Surrogate-model predictions

Fm-3m PbS(111) on P63mc CdSe(0001)A by surrogate r2SCAN+rVV10 => ideal work of separation (W_sep) 0.52 J/m²
gold(111)/strontium fluoride (111) junction by surrogate r2SCAN+rVV10 (remark: this method failed a lab check: work of separation) => ideal work of separation (W_sep) 0.48 J/m²
Fm-3m DyH2(111) on Fddd RuGa2(001) by surrogate r2SCAN+rVV10 (remark: this method failed a lab check: work of separation) => ideal work of separation (W_sep) 2.22 J/m²
titanium silicon carbide (0001)/SiGe(110) junction by surrogate r2SCAN+rVV10 (remark: this method failed a lab check: work of separation) => ideal work of separation (W_sep) 3.88 J/m²
Y(0001) on SrVO3(110) (cubic perovskite structure) by surrogate r2SCAN+rVV10 (remark: this method has passed no lab check, and failed one on pairs that react) => separation work 2.71 J/m²
Pt3Sn(111) coating on ruthenium diboride-structured osmium diboride (210) by surrogate r2SCAN+rVV10 (remark: this method has passed no lab check, and failed one on pairs that react) => separation work 3.06 J/m²
gold(100)/lithium iodide (110) junction by surrogate r2SCAN+rVV10 (remark: this method failed a lab check: work of separation) => ideal work of separation (W_sep) 0.62 J/m²
lithium phosphide (0001)/tungsten disulfide (0001) junction by surrogate r2SCAN+rVV10 => ideal work of separation (W_sep) 0.41 J/m²
Fd-3m LaRu2(111) on P42/mnm RuO2(101) by surrogate r2SCAN+rVV10 => ideal work of separation (W_sep) 3.16 J/m²
niobium arsenide (101)/indium nitride (0001)A junction by surrogate r2SCAN+rVV10 (remark: this method failed a lab check: work of separation) => ideal work of separation (W_sep) 3.19 J/m²
lithium orthotantalate (001)/Cu2CdGeTe4(001) junction by surrogate r2SCAN+rVV10 => ideal work of separation (W_sep) 0.61 J/m²
nickel monoboride (010)/palladium diarsenide (110) junction by surrogate r2SCAN+rVV10 => ideal work of separation (W_sep) 1.74 J/m²
Co2MnGe(110)/lanthanum disilicate (011) junction by surrogate r2SCAN+rVV10 (remark: this method failed a lab check: work of separation) => ideal work of separation (W_sep) 0.95 J/m²
Pm-3m AuZn(110) on I-42d CdSnAs2(101) by surrogate r2SCAN+rVV10 (remark: this method failed a lab check: work of separation) => ideal work of separation (W_sep) 1.18 J/m²
Pnma PtSi(011) on Fm-3m HoTe(100) by surrogate r2SCAN+rVV10 => ideal work of separation (W_sep) 1.65 J/m²
palladium monotelluride (10-10)/aluminum(100) junction by surrogate r2SCAN+rVV10 => ideal work of separation (W_sep) 1.78 J/m²
ZrPtGe(101)/iron(100) junction by surrogate r2SCAN+rVV10 => ideal work of separation (W_sep) 3.83 J/m²
CuAu(110)/rubidium telluride (111) junction by surrogate r2SCAN+rVV10 (remark: this method failed a lab check: work of separation) => ideal work of separation (W_sep) 0.58 J/m²
PtCoO2(0001)/AlInP2(001) [zincblende (100)] junction by surrogate r2SCAN+rVV10 (remark: this method failed a lab check: work of separation) => ideal work of separation (W_sep) 3.51 J/m²
Pt(001) on TiSi(001) (FeB structure) by surrogate r2SCAN+rVV10 (remark: this method has passed no lab check, and failed one on pairs that react) => separation work 4.97 J/m²
tantalum dioxide (110)/silicon(111) junction by surrogate r2SCAN+rVV10 (remark: this method failed a lab check: work of separation) => ideal work of separation (W_sep) 2.06 J/m²
P63/mmc Dy(0001) on Pnma SnSe(100) by surrogate r2SCAN+rVV10 (remark: this method failed a lab check: work of separation) => ideal work of separation (W_sep) 1.95 J/m²
P63/mmc Cd(0001) on I41/a BaMoO4(101) by surrogate r2SCAN+rVV10 (remark: this method failed a lab check: work of separation) => ideal work of separation (W_sep) 0.44 J/m²
Rb2PtS2(001)/yttrium niobate (010) junction by surrogate r2SCAN+rVV10 => ideal work of separation (W_sep) 0.41 J/m²
silicon carbide (110) (F-43m)/calcium cyanamide (01-12) junction by surrogate r2SCAN+rVV10 => ideal work of separation (W_sep) 1.05 J/m²
Pnma LaYO3(100) on R-3m RbLuS2(10-14) by surrogate r2SCAN+rVV10 => ideal work of separation (W_sep) 1.02 J/m²
ruthenium diarsenide (101)/calcium telluride (100) junction by surrogate r2SCAN+rVV10 => ideal work of separation (W_sep) 0.93 J/m²
SrPd2(110)/copper tungsten sulfide (001) junction by surrogate r2SCAN+rVV10 (remark: this method failed a lab check: work of separation) => ideal work of separation (W_sep) 1.31 J/m²
palladium(100)/bismuth indate (100) junction by surrogate r2SCAN+rVV10 (remark: this method failed a lab check: work of separation) => ideal work of separation (W_sep) 1.65 J/m²
indium(I) iodide (010)/tribarium silicate (110) junction by surrogate r2SCAN+rVV10 => ideal work of separation (W_sep) 0.87 J/m²
zirconium monotelluride (11-20)/barium zinc oxysulfide (001) junction by surrogate r2SCAN+rVV10 (remark: this method failed a lab check: work of separation) => ideal work of separation (W_sep) 0.8 J/m²
zirconium monosilicide (001)/gadolinium niobate (010) junction by surrogate r2SCAN+rVV10 (remark: this method failed a lab check: work of separation) => ideal work of separation (W_sep) 1.44 J/m²